RbHO(101) slab (space group Pnma, no. 62), from the bulk band edges by ML-DFT-HSE06 -> E_vac − E_CBM -0.73 eV
Ag₃Sb₂S₂ (space group Amm2, no. 38) by ML-DFT-r2SCAN -> transverse sound velocity 1.36 km s⁻¹
BaAgGa₂Si (space group Imm2, no. 44) by ML-DFT-r2SCAN -> imaginary part of the dielectric constant due to interband transitions at 1 eV 22.1
Tl₃Ge₃BiTe₂Se₁₅ (space group P3m1, no. 156) by ML-vdW-DF-cx -> net spin moment 0.000 μB per atom